# Values estimated by a neural network for possibly hypothetical materials (not first-principles results)

Q: What does ML-r2SCAN give for K2Sc2Sb2O7 [P-3m1]?
A: The hole eff. mass (ab plane) is 2.84 m0.

Task: estimate the ML-r2SCAN+rVV10 result for trigonal K₃RbBi₄Pb₄Cl₂₄ [P-31c].
Answer: hole eff. mass (ab plane) 5.0 m0